{"compound": "TiNbO3N", "space_group": "C2/m", "method": "ML-r2SCAN+U", "bulk modulus [GPa]": 193}
{"compound": "AgAc2SbSe5", "space_group": "P21/c, No. 14", "method": "ML-r2SCAN+rVV10", "bulk modulus [GPa]": 49.6}